## Lu2MoO6 (P212121), Mo on Lu's site
ML-r²SCAN with HSE06 band edges results
remark: further charges may be stable
E(0/+1) - E_VBM: 3.25 eV

## La₃BeSbS₇ (P6₃), La-on-Be antisite
ML-DD-RSH-CAM results
remark: further charges may be stable
E(0/+1) - E_VBM: 2.13 eV

## BaNd₂In₂O₇ (P4₂/mnm), In vacancy
ML-HSE06 hybrid DFT results
remark: further charges may be stable; 4f levels left out
E(0/+1) - E_VBM: 1.00 eV

## Nb₃TeBr₇ (P3m1), Te vacancy
ML-HSE06 hybrid DFT results
remark: further charges may be stable
E(0/+1) - E_VBM: 0.51 eV

## MgCN2 (P63/mmc), Si on N's site
ML-HSE06 hybrid DFT results
remark: further charges may be stable
E(0/+1) - E_VBM: 2.18 eV

## elemental silicon (P6₃/mmc), H interstitial
ML-HSE06 hybrid DFT results
remark: further charges may be stable
E(0/+1) - E_VBM: 0.54 eV

## bismuthyl chloride (P4/nmm), Zn atom occupying a Bi lattice site
ML-r²SCAN+rVV10 with HSE06 band edges results
remark: further charges may be stable
E(0/+1) - E_VBM: 0.62 eV

## Au₂(SeO₃)₂(SeO₄) (Cmc2₁), Cl atom occupying an O lattice site
ML-HSE06 hybrid DFT results
remark: further charges may be stable
E(0/+1) - E_VBM: 2.18 eV

## barium hexafluoropalladate(IV) (R-3), O atom occupying a F lattice site
ML-HSE06 hybrid DFT results
remark: further charges may be stable
E(0/+1) - E_VBM: 0.90 eV

## AgCd2InSe4 (Cm), In on Cd's site
ML-HSE06 hybrid DFT results
remark: further charges may be stable
E(0/+1) - E_VBM: 0.68 eV

## BaAgAlF₆ (P3m1), Ce atom occupying an Al lattice site
ML-HSE06 hybrid DFT results
remark: further charges may be stable
E(0/+1) - E_VBM: 2.72 eV

## MgCd₃Se₄ (P-43m), Cd-on-Se antisite
ML-DD-RSH-CAM results
remark: further charges may be stable
E(0/+1) - E_VBM: 2.19 eV